Machine-learning estimates, not calculations

InGaP$_2$ (100) [zincblende (110)] on top of Ag$_2$ZnSnS$_4$ (001); ML-r²SCAN+rVV10; W$_{sep}$: 0.59 J/m²
AuZn (100) on top of MgPd (110); ML-r²SCAN+rVV10; W$_{sep}$: 2.41 J/m²
F-43m YPtSb(110) on Pnma YScO3(100); ML-r²SCAN+rVV10; W$_{sep}$: 1.19 J/m²
CoSn$_2$ (110) on top of RbTmS$_2$ (10$\bar{1}$4); ML-r²SCAN+rVV10 (remark: this method failed a lab check: work of separation); W$_{sep}$: 0.77 J/m²
bcc W (110) on top of La$_2$GeI$_2$ (0001); ML-r²SCAN+rVV10 (remark: this method failed a lab check: work of separation); W$_{sep}$: 0.45 J/m²
Im-3m Nb(110) on Fm-3m AgBr(111); ML-r²SCAN+rVV10 (remark: this method failed a lab check: work of separation); W$_{sep}$: 2.07 J/m²
P42/mnm ZnF2(100) on Pm-3m KMgF3(110); ML-r²SCAN+rVV10; W$_{sep}$: 1.22 J/m²
P-3m1 NiTe2(0001) on P-3m1 Tm2O2S(0001); ML-r²SCAN+rVV10 (remark: this method failed a lab check: work of separation); W$_{sep}$: 0.55 J/m²
Zn$_3$Mo$_2$O$_9$ (10$\bar{2}$) on top of CaSO$_4$ (010); ML-r²SCAN+rVV10; W$_{sep}$: 0.47 J/m²
Mg (0001) on top of MnIr (101); ML-r²SCAN+rVV10; W$_{sep}$: 2.77 J/m²
baddeleyite-type ZrO$_2$ (001)/Na (110) interface; ML-r²SCAN+rVV10 (remark: this method failed a lab check: a work of adhesion's change between two substrates); W$_{sep}$: 0.78 J/m²
IrO$_2$ (110) on top of MgV$_2$O$_6$ (001); ML-r²SCAN+rVV10 (remark: this method failed a lab check: work of separation); W$_{sep}$: 1.58 J/m²